compound & space group & system & theory & ionisation energy [eV] \\
\hline
Tl$_2$MnSnTe$_4$ (110) surface & I$\bar{4}$2m, no. 121 & - & ML-r2SCAN & 4.6 \\
CoFeCrO4 & Imma & (110) surface & ML-r2SCAN & 4.5 \\
Cs$_3$GdV$_2$O$_8$ (0001) surface & P$\bar{3}$m1, no. 164 & - & ML-r2SCAN & 5.5 \\
YReO4F2 & P21/c & (100) surface & ML-r2SCAN+rVV10 & 9.1 \\
NaScSi$_2$O$_6$ pyroxene (11$\bar{3}$) surface & - & - & ML-r2SCAN & 6.9 \\
Gd$_2$Be$_2$ZnSi$_2$O$_{10}$ (001) surface & P2$_1$/c, no. 14 & - & ML-r2SCAN+U & 6.6 \\
Ca2MnGeO6 & P21/c & (111) surface & ML-r2SCAN+U & 6.6 \\
Sr4GeTe2 & Pnma & (010) surface & ML-r2SCAN & 3.0 \\
Cs$_2$NaNbSe$_4$ (011) surface & Fddd, no. 70 & - & ML-r2SCAN+rVV10 & 4.5 \\
Cs$_2$Na$_2$HfO$_4$ (11$\bar{1}$) surface & C2/m, no. 12 & - & ML-r2SCAN & 3.2 \\
Rb$_2$HfO$_3$ (001) surface & P2$_1$, no. 4 & - & ML-r2SCAN+rVV10 & 3.8 \\
CuCo4GaSe8 & F-43m & (311) surface & ML-r2SCAN & 5.1 \\
LaTeO$_4$ (011) surface & P2$_1$/c, no. 14 & - & ML-r2SCAN & 6.1 \\
BiTl$_2$O$_3$F$_3$ (001) surface & P$\bar{1}$, no. 2 & - & ML-r2SCAN & 6.9 \\
MgIn$_2$SnP$_4$ (102) surface & I$\bar{4}$2m, no. 121 & - & ML-r2SCAN & 5.5 \\
Zr$_2$NiOsSb$_2$ (001) surface & P$\bar{4}$m2, no. 115 & - & ML-r2SCAN & 3.7 \\